ML estimates for materials that may not exist (not simulated directly).

We ran ML-HSE06 on TaAg3(CSe)6·3H2O (space group P6_3/mcm, hexagonal) and found that its estimated band gap is 1.84 eV.